{"formula": "melt-quenched amorphous Ge17Se65Te18", "xc": "ML-DFT-r2SCAN", "remark": "a learned potential made the glass", "static k value": 11}
{"formula": "ThTe4Pb7Br4Cl6", "sg": "P-1", "xc": "ML-r2SCAN+rVV10", "effective hole mass [m0]": 0.7}
{"formula": "In0.4375Ga0.5625P/Al0.25Ga0.75Sb on InAs(001)", "xc": "ML-HSE06+SOC", "remark": "this method failed a lab check", "valence band offset of In0.4375Ga0.5625P with respect to Al0.25Ga0.75Sb [eV]": -0.5}
{"formula": "Al2O3(100) (β-gallia type)/AgMg(110) interface", "xc": "ML-r2SCAN+rVV10 with HSE06 band edges", "n-type Schottky barrier height [eV]": 1.9}
{"formula": "Hf6Co5Ru", "sg": "Immm", "xc": "ML-PBEsol+SOC", "intrinsic resistivity at 300 K [micro-ohm cm]": 24}
{"formula": "ordered BaZr0.125Ti0.875O3(110)", "sg": "I4mm", "xc": "ML-r2SCAN+rVV10", "E_surf [J m⁻²]": 1.4}
{"formula": "melt-quenched amorphous Al2O3-SiO2 (46 mol% Al2O3, balance SiO2)", "xc": "ML-r2SCAN+rVV10", "remark": "a learned potential made the glass", "mass per unit volume [g cm⁻³]": 2.8}
{"formula": "La2HgO4", "sg": "C2/m", "case": "neutral O-site vacancy (V_O), O-rich", "xc": "ML-DFT-r2SCAN", "ΔEf [eV]": 2.5}
{"formula": "P6_3/mmc VP(10-10) on a Pnma HfSi(210) substrate", "xc": "ML-r2SCAN+rVV10", "remark": "this method failed a lab check", "ideal work of separation (W_sep) [J m⁻²]": 2.3}
{"formula": "amorphous B0.9Ba0.1O1.45 on 4H-SiC", "xc": "ML-r2SCAN with hybrid band edges", "remark": "a learned potential made the glass; this method failed a lab check", "ΔEc (barrier for electrons) [eV]": 2.9}
{"formula": "La4Y6Zn12In11Ir", "sg": "Fmmm", "xc": "ML-DFT-r2SCAN", "estimated energy gap [eV]": 0.0}
{"formula": "CdFeZnGa", "sg": "Imm2", "xc": "ML-DFT-r2SCAN", "intraband plasma frequency [eV]": 3.3}
{"formula": "monolayer MoSSe (S side down) on Fe(110)", "xc": "ML-r2SCAN+rVV10 with HSE06 band edges", "remark": "this method failed a lab check", "n-type Schottky barrier height [eV]": 0.6}
{"formula": "Ag2MgSnTe2S2", "sg": "Fmm2", "case": "at 300 K", "xc": "ML-r2SCAN+rVV10", "kL (no isotope scattering) [W/mK]": 0.8}
{"formula": "LiGa2SbSe2", "sg": "P6_3mc", "xc": "ML-r2SCAN+rVV10", "shear modulus G [GPa]": 24}
{"formula": "Ta6Mn2Fe6Co4Si15", "sg": "P1", "xc": "ML-DFT-r2SCAN", "average linear thermal expansion coefficient at 300 K [ppm/K]": 8}
{"formula": "Cu2AsTe4", "sg": "P-42m", "xc": "ML-r2SCAN+rVV10", "formation energy from the elements [eV per atom]": 0.0}
{"formula": "ErMoO4Cl", "sg": "C2/m", "case": "Nb on Mo's site, in the growth that favours it most", "xc": "ML-r2SCAN with HSE06 band edges", "remark": "further charges may be stable", "formation energy (EF = Eg/2) [eV]": 2.4}
{"formula": "orthorhombic perovskite-structured LaGaO3(010)/Cu3Au(111) interface", "xc": "ML-r2SCAN+rVV10 with HSE06 band edges", "n-type Schottky barrier height [eV]": 3.1}
{"formula": "Sr3RaRuO6", "sg": "P21", "xc": "ML-PBEsol+U", "electronic contribution to the dielectric constant": 5.2}
{"formula": "Pm-3m MgAu(100)/P2_1/c NdPO4(010) contact", "xc": "ML-r2SCAN+rVV10 with HSE06 band edges", "remark": "this method failed a lab check; 4f levels left out", "n-type Schottky barrier height [eV]": 2.2}
{"formula": "P6322 BaAl2O4(0001) on Fm-3m ZrO2(111)", "xc": "ML-r2SCAN+rVV10", "remark": "this method failed a lab check", "ideal work of separation (W_sep) [J m⁻²]": 1.7}
{"formula": "Ba8PdAg2", "sg": "C2/m", "xc": "ML-DFT-r2SCAN", "formation energy from the elements [eV per atom]": -0.2}
{"formula": "melt-quenched amorphous As30Sb44Se26", "xc": "ML-DFT-HSE06", "remark": "a learned potential made the glass", "estimated bandgap energy with band tails omitted [eV]": 1.4}